Machine-learning estimates for known or invented materials (not simulated directly)

Formula, Space group, Theory, Effective mass of a hole (m*_h) [mₑ]
RbCo(HCO2)3, C2/c, ML-r2SCAN+U, 9.0
MnMg₂CaTe₄, Cm, ML-r2SCAN, 1.62
Th₄H₁₄Br₄N₂Pb, P-1, ML-r2SCAN+rVV10, 2.58
AlMn₃Ti₄SbO₁₃, Pbam, ML-r2SCAN+U, 11.7
B₇O₃N₅, R3m, ML-r2SCAN, 1.22
W₂NiO₇, C2/c, ML-r2SCAN+U, 3.3
CaZn3O4, P-1, ML-r2SCAN, 2.82
Au₂B₂Se₃S, C2, ML-r2SCAN, 0.60
LiBiBr3, C2/c, ML-r2SCAN+U+rVV10, 2.17
CuCoS₂O₈, P2₁/c, ML-r2SCAN+U, 6.0
Mo₈Cu₁₅AgO₃₂, C2, ML-r2SCAN, 12.5
KCoS₂O₈, C2/m, ML-r2SCAN, 4.3
SnURb₂Te₄, P2/m, ML-r2SCAN+rVV10, 1.14
Zn₃YAcRb₂Se₁₀, P2/c, ML-r2SCAN+rVV10, 0.94
CuBi₃O₅, P2₁/m, ML-r2SCAN+U, 2.98
Be₂PbRb₂Br₈, R-3m, ML-r2SCAN+rVV10, 3.21